Estimated by a model fitted to DFT

Cu6Sn5(001) [C2/c] deposited on SiC(110) [F-43m] by ML-predicted r2SCAN+rVV10 (remark: this method failed a lab check: work of separation) => ideal work of separation (W_sep) 2.14 J/m^2
Al2O3(01-12) [R-3c] deposited on FeAs2(010) [Pnnm] by ML-predicted r2SCAN+rVV10 => ideal work of separation (W_sep) 0.5 J/m^2
YB12(110) [Fm-3m] deposited on PrAlO3(11-20) [R-3c] by ML-predicted r2SCAN+rVV10 (remark: this method failed a lab check: work of separation) => ideal work of separation (W_sep) 2.57 J/m^2
Co2Al9(001) [P2_1/c] deposited on ThOSe(001) [P4/nmm] by ML-predicted r2SCAN+rVV10 (remark: this method failed a lab check: work of separation) => ideal work of separation (W_sep) 0.8 J/m^2